ML-HSE06, on the structure from r²SCAN+U gives Ca2NiMoO6 [Fm-3m] a clamped-ion dielectric permittivity ε(∞) of 4.82. ML-r²SCAN+rVV10 gives monolayer MoSi2N4 on VN(100) a rigid work of separation of 0.44 J m⁻². ML-r²SCAN+rVV10 gives the niobium telluride NbTe3 [P21/m] a K0 of 37.4 GPa. ML-r²SCAN predicts that the scandium molybdenum oxide ScMoO [P4/nmm] has a ρ(300 K) of 24.9 μΩ-cm. ML-r²SCAN predicts that the Rh–Ir antisite pair in Rh-Ir compound Rh2Ir [Immm] (charge: 0) has a swap energy ΔE_swap for two nearby atoms of 0.01 eV. ML-r²SCAN+rVV10 with HSE06 band edges gives F-43m YNiSb(100) on I4/mmm Ca2ZnN2(001) a valence-band edge of the film above that of the substrate of 0.76 eV. ML-HSE06 + spin-orbit coupling predicts that the interface of GaSb with Al0.8125Ga0.1875As0.5P0.5, (001) orientation, at the in-plane lattice constant of InAs (remark: this method failed a lab check) has a valence-band edge of the first layer above that of the second layer of 0.84 eV. ML-r²SCAN predicts that Ag2LuAlO4 [P2/m] has a hole mass of 1.36 mₑ.